At the ML-DFT (r2SCAN) level, Li4Mg3P4Sr (space group P21/m) shows an elastic constant (C66) of 44.0 GPa.

According to ML-DFT (r2SCAN), Li2MgSiTe4 (space group Pmn21) has a Young's modulus of 28.8 GPa.

At the ML-r²SCAN+rVV10 level, K6IBr2Cl3 (space group C2/m) shows a distance to the next valence band of 0.005 eV.

At the ML-DFT (r2SCAN) level, Sc3Cr3S2 (space group F-43m) shows a density of 4.37 g/cm³.

At the ML-DFT (r2SCAN) level, La6YIn9Cu3Ni (space group P4/mmm) shows an interband ε2 (3 eV) of 11.2.

At the ML-DFT (r2SCAN) level, V5Mn4Os (space group P4/mmm) shows an interband ε2 (3 eV) of 22.4.

At the ML-DFT (r2SCAN) level, GeIn2N4Sr (space group I-42m) shows a volume of 14.8 Å³/atom.

At the ML-DFT (r2SCAN) level, Ga2Hf5Ru6 (space group I4/mmm) shows an interband ε2 (1.25 eV) of 22.2.

At the ML-hybrid DFT (HSE06) level, a Mg dopant on an Al site in Al2CdO4 (space group Fd-3m) (remark: further charges may be stable) shows a transition level below conduction band (+1/0) of 4.28 eV.

At the ML-r²SCAN+rVV10 level, Ba4OSe3 (space group Pmm2) shows a predicted least direct gap slope with log volume of 1.94 eV.

At the ML-DFT (r2SCAN) level, Se5SmY4 (space group Immm) shows a transverse sound speed of 2.42 km/s.

According to ML-r²SCAN+SOC, Bi6Ca3MgO24Si4Y2 (space group P-1) has a conduction spin splitting coefficient α of 0.0000 eV Å.

At the ML-r²SCAN+rVV10 level, Br5La5NPa2Rh (space group C2) shows a Young's modulus of 57 GPa.

At the ML-DFT (r2SCAN) level, Nb3V3Pt2 (space group R32) shows a cohesive energy of 6.05 eV/atom.

According to ML-DFT (r2SCAN), Ag2In3Ni6Ru2Sc14 (space group F-43m) has a states at Fermi level of 0.63 per eV per atom.

According to ML-DFT (r2SCAN), Mg2CuAs2 (space group C2/m) has a reflectance (450 nm) of 43.4 %.

At the ML-DFT (r2SCAN) level, B3SiTa6TiZr (space group P-62m) shows a zero point energy of 49.3 meV/atom.

According to ML-r²SCAN+rVV10 shifted to the HSE06 gap, O3RbSb (space group R-3) has a predicted onset above band gap of 0.469 eV.

According to ML-DFT (r2SCAN), Ag14GeMo (space group Amm2) has a cohesive energy with spin-orbit coupling of 3.02 eV/atom.

At the ML-hybrid DFT (HSE06) level, Ca15PoS14 (space group P-3m1) shows a predicted least direct gap of 2.25 eV.

At the ML-DFT (r2SCAN) level, Sc8Pd7Se16 (space group P21) shows an isochoric specific heat at 298 K of 0.309 J/(g K).

According to ML-r²SCAN+rVV10, Ba2MnTe5Zr (space group Cmc21) has a mean phonon frequency of 101 cm-1.

At the ML-hybrid DFT (HSE06) level, a Cl dopant on an O site in KO2Tl (space group R-3m) (remark: further charges may be stable) shows a transition level below conduction band (+1/0) of 0.00 eV.

According to ML-DFT (r2SCAN), LuSrCo2 (space group Amm2) has an elastic constant (C11) of 91 GPa.